Surrogate-model predictions

crystal	theory	remark	work of separation [J/m²]
film of α-Ti2Se(100) on cubic FeRh(110)	estimated r²SCAN+rVV10	-	3.18
film of Pu2C3-type Y2C3(110) on fcc Pt(111)	estimated r²SCAN+rVV10	-	3.6
Pm-3m TiTc(110) on Pnma Co2Si(101)	estimated r²SCAN+rVV10	-	4.97
film of hexagonal Ti2InN(10-10) on β′-NbRu(110)	estimated r²SCAN+rVV10	-	2.63
film of cubic AlAs(100) on tetragonal LaOF(001)	estimated r²SCAN+rVV10	-	1.23
film of hexagonal Sc5Ge3(0001) on hexagonal Hf5Si3(0001)	estimated r²SCAN+rVV10	-	3.87
film of L12 NbIr3(100) on hexagonal LaZn5(10-10)	estimated r²SCAN+rVV10	-	4.4
film of fcc Au(110) on Heusler Co2MnSn(111)	estimated r²SCAN+rVV10	-	3.16
film of fcc Au(111) on cubic Ba3SnO(100)	estimated r²SCAN+rVV10	-	1.98
film of trigonal BaMg2Bi2(10-11) on tetragonal Cs2HgO2(110)	estimated r²SCAN+rVV10	-	0.7
film of cubic Nb3Al2C(110) on hexagonal Ti3Se4(10-10)	estimated r²SCAN+rVV10	-	2.14
film of α-V3S(100) on cubic GeTe(100)	estimated r²SCAN+rVV10	this method failed a lab check: work of separation	2.22
Pm-3m YPt3(100) on Pm-3m MgAu(100)	estimated r²SCAN+rVV10	-	3.84
film of delafossite PtCoO2(01-12) on monoclinic LuTaO4(010)	estimated r²SCAN+rVV10	this method failed a lab check: work of separation	0.84
Mo(110) coating on NiSi(111) (MnP type)	estimated r²SCAN+rVV10	this method has passed no lab check, and failed one on pairs that react	4.26
film of hexagonal Zr(0001) on tetragonal AgGaS2(101)	estimated r²SCAN+rVV10	this method failed a lab check: work of separation	2.96
film of half-Heusler TaRuSb(110) on cubic C(110)	estimated r²SCAN+rVV10	-	4.23
film of trigonal Sc2C(01-11) on CsCl-type HoHg(100)	estimated r²SCAN+rVV10	-	2.25
Pm-3m NdCd(100) on Amm2 BaTiO3(010)	estimated r²SCAN+rVV10	this method failed a lab check: work of separation	1.96
film of tetragonal SnO(001) on tetragonal Ba3SiO5(110)	estimated r²SCAN+rVV10	-	0.53
film of γ′-Cu3Al(021) on orthorhombic TcP3(100)	estimated r²SCAN+rVV10	this method failed a lab check: work of separation	2.11
Pnma MoGe2(101) on Fm-3m Li3Sb(100)	estimated r²SCAN+rVV10	this method failed a lab check: work of separation	1.57
film of orthorhombic Ag2GeO3(001) on cubic BaSe(100)	estimated r²SCAN+rVV10	-	1.14
film of cubic TiC(100) on orthorhombic YCuS2(100)	estimated r²SCAN+rVV10	this method failed a lab check: work of separation	0.62